A machine-learned model estimated all of the following values to approximate the stated functional; they are not calculations or measurements. Some random noise has been added.

This section concerns NiGe on Si(110) with an extra Cr atom between lattice sites at the interface (remark: an idealized interface), whose solute segregation energy (energy with the dopant at its preferred interface site less that with it in the semiconductor) in ML-predicted r2SCAN is -2.0 eV.
Density functional theory with ML-predicted HSE06 puts the neutral-pair binding energy (positive when the pair is more stable than its separate neutral parts) for a single vanadium atom replacing Ge next to one Sc atom in place of a host Ge atom in SiGe, ordered as zinc blende (the real alloy is random) at 1.48 eV.
If you need the solute segregation energy (energy with the dopant at its preferred interface site less that with it in the semiconductor) for Sn occupying one Si site placed at the ScAg-on-Si(110) interface (remark: an idealized interface), ML-predicted r2SCAN gives -0.6 eV.
The ML-predicted HSE06 binding energy (drop in energy from two distant neutral defects to one neutral pair) for Ni at a site normally held by Si and a single S atom replacing Ge in adjacent positions in the SiGe, ordered as zinc blende (the real alloy is random) lattice is about 1.9 eV.
ML-predicted r2SCAN | the amorphous PrYO3/Ge(001) heterointerface hosting a single Hf interstitial (remark: an idealized interface; a learned potential made the glass) | bulk-to-interface transfer energy (dopant energy at the best interface site minus that in the semiconductor) | -5.0 eV
